Crystal & Space group & System & Method & Remark & Result \\
\hline
Sb$_2$SiO$_5$ & C2/c, #15 & native Sb interstitial & ML-r²SCAN+rVV10 with HSE06 band edges & further charges may be stable & (-/0) level relative to the valence band maximum 2.70 eV \\
Sr2HfSe4 & Pbca & - & ML-r2SCAN & - & electronic dielectric constant 6.48 \\
BiTiNbO$_6$ & P$\bar{3}$1c, #163 & - & ML-r2SCAN & - & formation energy from the elements -2.62 eV atom⁻¹ \\
bilayer ZrTiTe4 & - & - & ML-r²SCAN+rVV10 & this method failed a lab check & ideal work of separation 0.343 J/m² \\
a-Sm$_2$O$_3$ deposited on germanium & - & - & ML-r²SCAN with hybrid band edges & a learned potential made the glass; this method failed a lab check; 4f levels left out & ΔE$_c$ (barrier for electrons) 2.30 eV \\
Sr3Si on amorphous ZrO2 & - & - & ML-r2SCAN & a learned potential made the glass & unrelaxed W$_{ad}$ 2.99 J/m² \\
Zn$_4$SiMo$_3$O$_{12}$ & Cm, #8 & - & ML-r2SCAN & - & r2SCAN electronic dielectric constant 5.33 \\
amorphous Ta65Hf15Mo20 & - & - & ML-r2SCAN & a learned potential made the glass; the modulus is about 15% above a fully relaxed glass's & Young's modulus 129 GPa \\
C$_{34}$H$_{30}$N$_4$O$_2$ & P$\bar{1}$, #2 & vacancy-mediated O self-diffusion, ion charge: -2, path: the easiest & ML-r²SCAN on a learned potential's paths & - & migration barrier 1.35 eV \\
ZnSc$_2$Ga$_2$O$_7$ & P$\bar{6}$m2, #187 & - & ML-r2SCAN & without LO-TO splitting & highest optical phonon frequency at Γ 733 1/cm \\
Rb3Mg2SbS6 & C2/m & - & ML-r2SCAN & - & electron band mass 0.79 m0 \\
K$_4$UO$_2$(AsO$_4$)$_2$(0 0 1) surface & P4$_2$/nmc, #137 & - & ML-r2SCAN & - & ionization potential 5.40 eV \\
Ca$_2$Nb$_2$Si$_3$P$_6$Rh$_{13}$ & R$\bar{3}$m, #166 & - & ML-r2SCAN & - & formation energy from the elements -0.90 eV atom⁻¹ \\
Ag2Al2S3Se & C2 & Al vacancy & ML-HSE06 & further charges may be stable & (-/0) level relative to the valence band maximum 1.07 eV \\
junction between In$_{0.25}$Ga$_{0.75}$As$_{0.25}$Sb$_{0.75}$ and AlAs$_{1-x}$Sb$_x$ (x = 0.8125), (001) orientation, at the in-plane lattice constant of AlSb & - & - & ML-HSE06+SOC & this method failed a lab check & valence band offset ΔE$_v$ (positive if lower in AlAs$_{0.1875}$Sb$_{0.8125}$) 0.43 eV \\
Ag2MgSnTe4 & I-42m & (101) surface & ML-r2SCAN & - & E$_{surf}$ 0.32 J/m² \\